README: all listed values are machine-learned estimates of what the stated method would give and should not be cited as calculations or measurements. Some random noise has been added.

Method: estimated HSE06; property: pair binding energy (neutral charge states, negative if unbound); structure: Ag substituting for W paired with one Li atom adsorbed on the sheet at nearest-neighbour distance in monolayer WSe2; value: about 1.80 eV.
The short answer is that the estimated HSE06 neutral complex binding energy for F substituting for Ge adjacent to N at an interstitial site in germanium is 2.8 eV.
Estimated HSE06 puts the stepwise interstitial binding energy for an extra B atom between lattice sites held at a single S4V defect in Si (remark: all defects neutral) at about 1.6 eV.
In estimated HSE06, the pair binding energy (neutral charge states, negative if unbound) associated with BAs (F-43m) with the Li-on-B substitution sitting right next to a vacant B site is about 1.61 eV.
